Output of a DFT surrogate for known or invented materials:

At the ML-r2SCAN+U level, NaV4Si4O15 in P-1 shows a log moment slope with log volume of 0.13.